Crystal & Symmetry & Theory & Result \\
\hline
rhombohedral Mn₃Mg₂O₈ & R3 & ML-HSE06, on the structure from r²SCAN+U & optical dielectric constant ε∞ calculated with HSE06 5.10 \\
Hg3Zn4Sb4S12 & P1 & ML-r²SCAN & optical dielectric constant calculated with r2SCAN 7.58 \\
spinel Ni₂GeO₄ & - & ML-HSE06, on the structure from r²SCAN & optical dielectric constant ε∞ calculated with HSE06 4.11 \\
hexagonal MnRb₆O₄ & P6₃mc & ML-r²SCAN+rVV10 and HSE06 & optical permittivity ε_opt 3.22 \\
Y6Cu11O24 & P21/c & ML-HSE06 & optical permittivity ε_opt 7.02 \\
monoclinic ScLa₃K₄S₈ & Cm & ML-r²SCAN and r²SCAN+rVV10 & optical permittivity ε_opt 4.63 \\
monoclinic CeTl₃F₇ & Cm & ML-HSE06 & optical permittivity ε_opt 3.22 \\
trigonal GaLaTeO₆ & P3̄1c & ML-HSE06 & optical permittivity ε_opt 3.50 \\